Machine-learning estimates, not calculations

3C-SiC, nearest-neighbor V_Si–Cl_C pair; estimated HSE06 (remark: shallow levels aren't counted); (0/+) charge transition level above the VBM 1.61 eV
wurtzite AlN, nearest-neighbor N_i–Mn_Al pair; surrogate HSE06; E_b (Mn_Al^{×} + N_i^{×} ⇌ (Mn_Al-N_i)^{×}, positive if bound) 1.7 eV
wurtzite GaN, nearest-neighbor Mn_Ga–Ge_Ga pair; ML-predicted HSE06 (remark: shallow levels aren't counted); (0/+) charge transition level above the VBM 1.17 eV
BN [F-43m], Lu on B's site next to interstitial Co; estimated HSE06; E_b (Lu_B^{×} + Co_i^{×} ⇌ (Lu_B-Co_i)^{×}, positive if bound) 0.88 eV
monoclinic ZrO2, nearest-neighbor Te_O–Al_Zr pair; ML-estimated HSE06; E_b (Al_Zr^{•} + Te_O^{••••} ⇌ (Al_Zr-Te_O)^{•••••}, positive if bound) 4 eV
ordered Hf0.5Zr0.5O2 [Pc], nearest-neighbor Si_Hf–C_Hf pair, ordered alloy; ML-estimated HSE06 (remark: shallow levels aren't counted); (4−/2−) charge transition level above the VBM 4.98 eV
HfO2 [Pca21], P migration by the interstitial mechanism, polar orthorhombic, charge +3; estimated HSE06; migration barrier 1.67 eV
wurtzite ZnO [P63mc], As on O's site next to interstitial Zn; ML-predicted HSE06; E_b (Fermi level in the middle of the gap, positive if bound) 1.45 eV
diamond (C), nearest-neighbor F_i–Be_C pair; ML-estimated HSE06; E_b (Fermi level in the middle of the gap, positive if bound) 0.65 eV
ZnGaInO4 [P2/m], nearest-neighbor Li_Zn–As_Zn pair, ordered alloy; ML-estimated HSE06 (remark: shallow levels aren't counted); (0/+) charge transition level below the CBM 0.81 eV
α-quartz SiO2, nearest-neighbor Fe_i–Zn_Si pair; ML-estimated HSE06; E_b (Zn_Si′ + Fe_i^{•} ⇌ (Zn_Si-Fe_i)^{×}, positive if bound) 3.12 eV
Al2O3 [R-3c], interstitial tin (Sn_i) diffusion, corundum, 2+ charge state; ML-r2SCAN; migration barrier 2.6 eV